Estimates for ideal, clean interfaces

ML-estimated r2SCAN+rVV10 run on orthorhombic BiVO₄ (010)/monoclinic InTaO₄ (010) finished: work of separation = 1.41 J m⁻²
ML-estimated r2SCAN+rVV10 run on trigonal SiO₂ (101̄0)/pyrochlore Lu₂Sn₂O₇ (110) finished: work of separation = 2.12 J m⁻²
ML-estimated r2SCAN+rVV10 run on Fd-3m LuIr2(100) on Fm-3m CoSi2(110) finished: work of separation = 3.91 J m⁻²
ML-estimated r2SCAN+rVV10 run on orthorhombic CaTi₂O₄ (001)/tetragonal NbAs (101) finished: work of separation = 1.69 J m⁻²